Estimates, from a fitted model

For each compound: ML-estimated second-order elastic constant C44 [GPa]; ML-estimated characteristic Debye temperature [kelvin]
Ba3Hf2WO10 73 388
HfCd (Pm-3m) 68 232
Si(SO4)2 37 510
Mn2.43Fe0.47Ca0.12Al1.98Si1.5Ge1.5O12 80 633
Sb0.26Pt0.74 49 208
Ti0.9V0.1 47 330
ordered Cs0.5Rb0.5Cl 5.6 165
GaMg3 23 339
Xe0.5Cd0.5 9 119
Tm2Hf2S7 41 279
K2SBr6 9 150